Surrogate-model predictions for possibly hypothetical materials.

## BaHCl3 in P21/m
ML-r2SCAN+rVV10 results
electron effective mass: 0.69 electron masses